Surrogate-model predictions

{"formula": "HfO2", "sg": "Pca21", "case": "W on Hf's site next to a vacancy of Hf", "xc": "ML-predicted HSE06", "binding energy of the complex (positive = bound) for (W_Hf-Vac_Hf)[0] formed from W_Hf[2+] + Vac_Hf[2−] [eV]": 1.17}